The ML-estimated formation energy of LiCaAsO4 lies near -2.41 eV per atom.

Example 2.3. the zinc indium selenide Zn2In2Se5 has an ML-estimated band gap energy of 2.01 eV.

This thesis concerns LaB3Te15H15N9, which has an ML-estimated atomic volume Ω of 16.90 Å³.

By comparison, the ML-estimated φ of NiV2 is 5.56 electron volts.

Summary
Fe0.94Ni0.06 intermetallic
ML-estimated bulk modulus: 140 GPa

The ML-estimated Debye temperature of the sodium rhodium phosphide NaRh2P2 (room temperature) is 290 kelvin.

Does anyone have the ML-estimated average atomic volume of SmH5Te2O8 (No. 19) handy?
It's 12.0 Å³.

For comparison, Ca3.11Ce0.89Bi3 intermetallic (No. 220) has an ML-estimated rigidity modulus of 26.0 gigapascals.

It is known that EuHO [No. 129] has an ML-estimated enthalpy of formation of -2.2 eV/atom.

Input parameters for GdCuO3: ML-estimated band gap = 1.33 eV

the iron sulfide Fe13S (No. 226) (room temperature) — ML-estimated formation enthalpy per atom: -0.02 eV/atom

Product: MnAl2PbS5
ML-estimated fundamental band gap: 2.64 eV